Estimates, from a fitted model

# ML-estimated ionisation energy [electron volts]; ML-estimated band gap [electron volts]; ML-estimated relative permittivity; ML-estimated enthalpy of formation from the elements [eV atom⁻¹]; ML-estimated Debye temperature Θ_D [K]
Li$_{0.2}$Y$_{1.8}$GeSe$_{3}$: 5.33, 1.64, 17.0, -1.57, 256
Cu$_{1.85}$Na$_{0.15}$GeS$_{3}$: 5.54, 1.72, 11.3, -0.44, 317
Li$_{0.2}$Ag$_{1.8}$GeS$_{3}$: 6.45, 2.04, 10.1, -0.37, 214
AgF$_{4}$K$_{3}$: 5.97, 5.30, 6.6, -2.47, 289
ZrO$_{0.31}$Se$_{1.69}$: 6.19, 1.15, 36.9, -1.82, 232
AsFeS$_{3}$: 5.77, 1.13, 13.0, -0.36, 265
NaSe2Ti: 4.38, 0.81, 15.9, -1.38, 277
CoS$_{3}$Zr: 6.16, 0.83, 20.0, -1.23, 313
BHfIN$_{2}$: 5.93, 2.71, 11.2, -1.32, 241
CI2: 5.80, 2.55, 6.4, 0.46, 119
ZnH$_{4}$C$_{4}$Cu$_{4}$N$_{6}$: 6.18, 3.44, 4.66, 0.15, 258
Bi$_{2}$BrReS$_{4}$Te$_{2}$: 5.61, 0.85, 34.9, -0.37, 162
BiTe$_{2}$: 4.94, 0.16, 90, -0.11, 156
Ru$_{0.4}$Mn$_{0.6}$S$_{1.97}$: 5.53, 1.29, 14.6, -0.67, 382
Ti0.85V0.15O2: 7.27, 2.19, 65, -3.16, 676
SnH$_{5}$CN$_{2}$Cl$_{3}$: 6.83, 3.42, 7.1, -0.49, 200